copper indium sulfide (CuIn5S8) (P-42m)
functional: ML-HSE
electronic contribution to the dielectric constant: 5.77

LaMnAl8Rh2 (I4/mmm)
functional: ML-r²SCAN
predicted VBM–CBM gap: 0.00 eV

Ba3Ge2Zn2(100) surface (C2)
functional: ML-r²SCAN
WF: 2.21 eV

Na2NiHfO4 (C2/c)
functional: ML-r2SCAN+U
remark: without LO-TO splitting
highest Γ-point phonon frequency: 630 cm^-1